Cu2MgF6 (space group Pnnm) / ML-r²SCAN and HSE06 / total (electronic + ionic) dielectric constant: 5.3
palladium tetrafluoride (space group Fd-3m, cubic) / ML-r²SCAN+U and HSE06 / total (electronic + ionic) dielectric constant: 4.3
BaLaAgTe3 (barium lanthanum silver telluride) (space group Cmcm, orthorhombic) / ML-r²SCAN and r²SCAN+rVV10 / total (electronic + ionic) dielectric constant: 15
VAlO5 (vanadium aluminum oxide) (space group Cm, monoclinic) / ML-r²SCAN+U and HSE06 / total (electronic + ionic) dielectric constant: 9
barium sulfite (space group P2_1/m, monoclinic) / ML-DFT (r2SCAN) / total (electronic + ionic) dielectric constant: 10
C17H14ClFN2O (space group P-1, triclinic) / ML-r²SCAN and r²SCAN+rVV10 / total (electronic + ionic) dielectric constant: 3.9
Ga3AsO6 (space group R3m, rhombohedral) / ML-DFT (r2SCAN) / total (electronic + ionic) dielectric constant: 11
ZnZrNb2O8 (space group P2) / ML-hybrid DFT (HSE06) / total (electronic + ionic) dielectric constant: 30
HfSiSnGeO8 (space group R3, rhombohedral) / ML-DFT (r2SCAN) / total (electronic + ionic) dielectric constant: 14
K2Si2Se5 (space group Cmcm, orthorhombic) / ML-DFT (r2SCAN) / total (electronic + ionic) dielectric constant: 8
MnTiSiO5 (space group P-1) / ML-r²SCAN+U, with HSE06's ε∞ / total (electronic + ionic) dielectric constant: 33
CsPO5H4 (space group Pbca, orthorhombic) / ML-DFT (r2SCAN) / total (electronic + ionic) dielectric constant: 5.7
CrP6W2O21 (space group P1, triclinic) / ML-DFT (r2SCAN) / total (electronic + ionic) dielectric constant: 8
Ca2MgSiF2 (space group P63/mmc) / ML-DFT (r2SCAN) / total (electronic + ionic) dielectric constant: 21
ErSr2SO6 (space group P2_1/c, monoclinic) / ML-PBEsol+U / total (electronic + ionic) dielectric constant: 19
ordered GaCuSi0.5Ge0.5S4 (space group I-4, tetragonal) / ML-DFT (r2SCAN) / total (electronic + ionic) dielectric constant: 9
ordered CdSn0.5Ge0.5N2 (space group I-4, tetragonal) / ML-DFT (r2SCAN) / total (electronic + ionic) dielectric constant: 13
Sr23Hf4VO32 (strontium hafnium vanadium oxide) (space group Cmmm, orthorhombic) / ML-r²SCANh / total (electronic + ionic) dielectric constant: 14
Sr3P25HN44 (space group Fdd2) / ML-DFT (r2SCAN) / total (electronic + ionic) dielectric constant: 10
Si2BP (space group P222_1, orthorhombic) / ML-DFT (r2SCAN) / total (electronic + ionic) dielectric constant: 12
CH6N2OS (space group P2_1/c, monoclinic) / ML-DFT (r2SCAN) / total (electronic + ionic) dielectric constant: 4.8
Li3SnF7 (lithium tin fluoride) (space group Cm, monoclinic) / ML-DFT (r2SCAN) / total (electronic + ionic) dielectric constant: 5.7
NaSr3SmP3O12F (space group P-3, trigonal) / ML-r²SCAN and HSE06 / total (electronic + ionic) dielectric constant: 10
BeOF (space group P-3m1, trigonal) / ML-r²SCAN+rVV10 and HSE06 / total (electronic + ionic) dielectric constant: 3.8